These calculated values have been blurred a little, so none is exact

| formula | space group | case | theory | remark | result |
|---|---|---|---|---|---|
| monoclinic ZrO2 | P21/c | interstitial H in the first coordination shell of a single Mg atom replacing Zr | approximate HSE06 | the host may rearrange around Mg_Zr–H_i(+1) | defect-pair binding energy for Mg_Zr(0) + H_i(+1) → Mg_Zr–H_i(+1) 0.5 eV |
| diamond cubic Si | - | Sn_Si-Cr_i complex | approximate HSE06 | - | neutral complex dissociation energy -0.15 eV |
| B3 AlAs | - | O on As's site next to a vacancy of Al | approximate HSE06 | v_Al can rearrange into a lower defect | pair binding energy at total charge +1 1.81 eV |
| 4H-SiC | P63mc | nearest-neighbour pair of a vacancy left by a missing Si atom and a single F atom replacing C | approximate HSE06 | v_Si can rearrange into a lower defect | binding energy (positive if they attract) (between neutral defects) 5.36 eV |